Estimated by a model fitted to DFT

Compound, System, Method, Remark, Result
polar orthorhombic HfO2, H_i defect directly beside Ca on the Hf sublattice, ML-estimated HSE06, shallow levels aren't counted, position of the +2/+1 level above the VBM 0.5 eV
3C-SiC, Ge_Si-K_Si complex, ML-HSE06, shallow levels aren't counted, -2/-3 charge-state transition energy above the VBM 1.8 eV
α-Al2O3, B_Al substitutional defect in the first coordination shell of Zr at a site normally held by Al, ML-HSE06, shallow levels aren't counted, position of the 0/-1 level above the VBM 6.34 eV
β-Si3N4, silver replacing a silicon atom next to a N_i interstitial, ML-predicted HSE06, shallow levels aren't counted, ε(0/-1) above the valence band maximum 1.69 eV